ML-r2SCAN+rVV10 gives In₄Te₃O (P2/c) a predicted bandgap of 0.0 eV.
ML-DFT (r2SCAN) predicts that La3YNb3Ga3Co3 (P23) has a predicted bandgap of 0.0 eV.
ML-DFT (r2SCAN) predicts that La₃Ta₃AlTc₂Pb₄O₂₃ (R3m) has a predicted bandgap of 0.6 eV.
ML-DFT (r2SCAN) predicts that ZrNiRu₂ (P4/mmm) has a predicted bandgap of 0.0 eV.